Estimates for ideal, clean interfaces

surrogate r2SCAN+rVV10 run on cubic LaMg(100) on cubic NaBr(100) (remark: this method failed a lab check: work of separation) finished: separation work = 0.32 J/m²
surrogate r2SCAN+rVV10 run on tetragonal ZnGa₂S₄(100) on orthorhombic PtF₄(110) finished: separation work = 0.84 J/m²
surrogate r2SCAN+rVV10 run on hexagonal YB₂(11-20) on cubic ZrMo₂(100) finished: separation work = 3.82 J/m²
surrogate r2SCAN+rVV10 run on tetragonal CoPt(100) on bct In(001) finished: separation work = 2.84 J/m²
surrogate r2SCAN+rVV10 run on body-centered cubic W(110) on orthorhombic Mo₂C(010) finished: separation work = 5.42 J/m²
surrogate r2SCAN+rVV10 run on hexagonal SrPd₅(10-10) on tetragonal TiSb₂(101) finished: separation work = 3.03 J/m²
surrogate r2SCAN+rVV10 run on P63/mmc La(0001) on P42/mnm ZnF2(100) (remark: this method failed a lab check: work of separation) finished: separation work = 2.9 J/m²
surrogate r2SCAN+rVV10 run on P63/mmc SrAgP(10-10) on R-3m RbErS2(10-14) finished: separation work = 0.68 J/m²
surrogate r2SCAN+rVV10 run on AlB2-type ThNi₂(0001) on monoclinic Co₂Al₉(101) finished: separation work = 4.03 J/m²
surrogate r2SCAN+rVV10 run on CaFe2O4-type SrY₂O₄(100) on trigonal Er₂O₂Se(0001) finished: separation work = 0.82 J/m²
surrogate r2SCAN+rVV10 run on R-3m KYS2(0001) on Fm-3m TbN(100) finished: separation work = 0.24 J/m²
surrogate r2SCAN+rVV10 run on TaN(10-11) [P-62m] on orthorhombic NaAlF₄(010) (remark: this method failed a lab check: work of separation) finished: separation work = 0.41 J/m²